cadmium oxide (CdO) (I4/mcm, no. 140), Cd_O–O_Cd double antisite, charge: 0 by ML-r²SCAN => energy cost of swapping two nearby atoms 7.54 eV
AlNbMoO7 (P21/m), Al and Nb on each other's sites, charge: 0 by ML-r²SCAN => energy cost of swapping two nearby atoms 0.86 eV
zirconium carbide (Zr2C) (P-3m1, no. 164), C_Zr–Zr_C double antisite, charge: 0 by ML-r²SCAN => energy cost of swapping two nearby atoms 10.63 eV
Sm2ErLaP4 (P2/m), Er and La on each other's sites, charge: 0 by ML-r²SCAN => energy cost of swapping two nearby atoms 0.04 eV
yttrium titanium oxide (YTiO3) (Pnma, no. 62), Ti_Y–Y_Ti double antisite, charge: 0 by ML-r²SCAN+U => energy cost of swapping two nearby atoms 2.13 eV
La2Ni2GeSi (P4mm), Si and Ge on each other's sites, charge: 0 by ML-r²SCAN => energy cost of swapping two nearby atoms 0.05 eV
C15H12O5 (P-1), C and H on each other's sites, charge: 0 by ML-r²SCAN => energy cost of swapping two nearby atoms 1.08 eV
Co2Zn3V intermetallic (Fd-3m, no. 227), single V ↔ Zn site swap, charge: 0 by ML-r²SCAN => energy cost of swapping two nearby atoms 0.92 eV